The following values are all machine-learning estimates of the named functional's results, rather than calculations or measurements. Some random noise has been added.

The value we adopt for the ML-estimated r2SCAN dopant segregation energy (best interface site relative to the semiconductor interior, negative if the interface is preferred) of Si occupying one Ge site at the buried interface of Hf3Ge2 (U3Si2 type)-covered Ge(110) (remark: an idealized interface) is -0.4 eV.
If ML-estimated HSE06 is used for substitutional Ba on the Ge site as a nearest neighbour of an extra Ag atom between lattice sites in SiGe, ordered as zinc blende (the real alloy is random), the resulting neutral binding energy (referenced to the two isolated neutral defects, positive if pairing is favoured) is 2.6 eV.
Q: What is the ML-estimated HSE06 pair binding energy (energy of the isolated neutral defects minus that of the neutral pair) for an interstitial Ag atom and the La-on-Ge substitution in adjacent positions in the SiGe, ordered as zinc blende (the real alloy is random) lattice? A: 2.6 eV.
Here the interfacial segregation energy for Pd (fcc) on Si(110) with a single Co interstitial at the interface (remark: an idealized interface) is given by ML-estimated r2SCAN as -1.68 eV.
In ML-estimated HSE06, the pair binding energy associated with the nearest-neighbour configuration of the N_Si substitutional defect and the Pt-on-Si substitution in SiGe (remark: all defects neutral) is 1.2 eV.
The ML-estimated HSE06 data give the neutral-pair binding energy (positive when the pair is more stable than its separate neutral parts) for the first-neighbour pair formed by an interstitial Ti atom and Te occupying one Si site in Si (Fd-3m) as 0.21 eV.
Evaluating the best-site segregation energy (interface minus semiconductor interior) for an interstitial Zr atom at the interface of Ge(001) with an overlayer of Ir2Si (remark: an idealized interface) with ML-estimated r2SCAN gives about -3.8 eV.
Method: ML-estimated r2SCAN; property: dopant segregation energy (positive if the dopant prefers the semiconductor interior to every interface site); structure: substitutional As where TaGe2 (CrSi2 type) meets Ge(111) (remark: an idealized interface); value: about -1.36 eV.
For the solute segregation energy (energy with the dopant at its preferred interface site less that with it in the semiconductor) for substitutional Sb where amorphous Sc0.8Y0.2O1.5 meets Si(001) (remark: an idealized interface; a learned potential made the glass), the ML-estimated r2SCAN value is about -0.29 eV.
System: the Au(111)-on-TiSi2(001) (C49 structure) interface carrying O at an areal density of 6.7 nm^-2 (remark: not checked against measurements); functional: ML-estimated r2SCAN; film-substrate work of separation (including relaxation, with the impurity remaining on the surface where it is more stable): 0.6 J/m2.
The table lists the ML-estimated r2SCAN interfacial work of separation (both surfaces relaxed, impurity retained by the one that binds it more strongly) for a layer of Au(001) on a substrate of VB(111) (CrB structure) with 1.9 S atoms per square nanometre sandwiched between them (remark: not checked against measurements) as about 1.6 J/m2.
If you need the binding energy for one H atom in place of a host Se atom directly beside a single Ru adatom in monolayer WSe2 (remark: all defects neutral), ML-estimated HSE06 gives 2.5 eV.
ML-estimated HSE06 puts the pair binding strength (energy by which the neutral pair lies below its separate neutral constituents) for an interstitial Na atom and an interstitial Li atom side by side in Si (Fd-3m) at 0.8 eV.
